Estimated by a model fitted to DFT

ML-HSE06 run on HfO2 (space group Pca21), complex of Hf substituting for O and a H interstitial finished: neutral binding energy = 2.68 eV
ML-estimated HSE06 run on 4H-SiC, Ti atom occupying a C site beside a H_C substitution finished: binding energy (positive if they attract) (H_C(0) + Ti_C(0) → H_C–Ti_C(0)) = 1.96 eV
estimated HSE06 run on θ-Al2O3 (space group C2/m), Ge on Al's site next to interstitial Na finished: charge-neutral pair binding energy = 2.69 eV
surrogate HSE06 run on alpha-GaN, extra O atom between lattice sites paired with substitutional Sr on the Ga site at nearest-neighbour distance finished: binding energy (Fermi level at mid-gap) = 0.51 eV